Values estimated by a neural network for materials that may not exist (not simulated directly).

Y₃InGe₃As₂Rh₉ (Cmmm) by ML-DFT-r2SCAN -> VLT (10 nm film) 25.7 %
Mn₆Fe₃Si₄Rh₃ (I4/mmm) by ML-DFT-r2SCAN -> VLT (10 nm film) 22.2 %
Hf6Sc12Cd9Ni4Rh5 (P4/mmm) by ML-DFT-r2SCAN -> VLT (10 nm film) 28.1 %
Au2SnTe3 (P-3m1) by ML-r2SCAN+rVV10 -> VLT (10 nm film) 19.4 %
MgHf3Si2 (P4/mmm) by ML-DFT-r2SCAN -> VLT (10 nm film) 24.0 %
La₃Ag₂Ca (Cmmm) by ML-DFT-r2SCAN -> VLT (10 nm film) 35.3 %
La₂PtPd₉ (P4/mmm) by ML-DFT-r2SCAN -> VLT (10 nm film) 26.0 %
BaNi2In5 (Imma) by ML-DFT-r2SCAN -> VLT (10 nm film) 25.7 %